Surrogate-model predictions

Compound & Functional & Remark & Interfacial work of separation [J/m^2] \\
\hline
HfSi$_{2}$(010) grown on Ti$_{5}$Te$_{4}$(110) & estimated r²SCAN+rVV10 & - & 1.79 \\
BaAg$_{5}$(0001) grown on Na$_{2}$Te(111) & estimated r²SCAN+rVV10 & this method failed a lab check: work of separation & 0.49 \\
P63/mmc Cd(0001) on I4/mmm TiAl3(112) & estimated r²SCAN+rVV10 & - & 1.74 \\
Fd-3m MgCu2(100) on Pca21 HfO2(100) & estimated r²SCAN+rVV10 & this method failed a lab check: work of separation & 1.56 \\
SnO2-terminated cubic perovskite-type BaSnO$_{3}$(001)/CuAu(101) interface & estimated r²SCAN+rVV10 & this method failed a lab check: a work of adhesion's change between two substrates & 1.42 \\
Au(100) grown on AlB$_{2}$(10$\bar{1}$2) & estimated r²SCAN+rVV10 & - & 2.74 \\
C2/m BiSe2(100) on Pm-3m KZnF3(100) & estimated r²SCAN+rVV10 & - & 0.56 \\
RbLuSe$_{2}$(10$\bar{1}$1) grown on Ba$_{3}$P$_{14}$(010) & estimated r²SCAN+rVV10 & - & 0.39 \\
YIr$_{2}$(100) grown on Os(0001) & estimated r²SCAN+rVV10 & - & 4.39 \\
PdCu$_{3}$(100) grown on ZrN(100) & estimated r²SCAN+rVV10 & - & 2.56 \\
TiO$_{2}$(101) (anatase type)/Al(111) interface & estimated r²SCAN+rVV10 & this method failed a lab check: a work of adhesion's change between two substrates & 1.01 \\
HfC(100) grown on CaHBr(001) & estimated r²SCAN+rVV10 & this method failed a lab check: work of separation & 0.27 \\